Learned estimates of DFT results (not simulated directly).

According to ML-r2SCAN+rVV10 with HSE06 band edges, the BiF₃(100)/SrNb₂O₆(101) interface has a band offset VBM(BiF₃) − VBM(SrNb₂O₆) of -0.72 eV.